Q: What does ML-r2SCAN+rVV10 give for Cs5Al3S7 in C2/m?
A: The hole effective mass is 7.1 m_0.

Task: estimate the ML-r2SCAN+rVV10 result for triclinic NiB3C4N4O12F16 in P-1, triclinic.
Answer: hole effective mass 17.6 m_0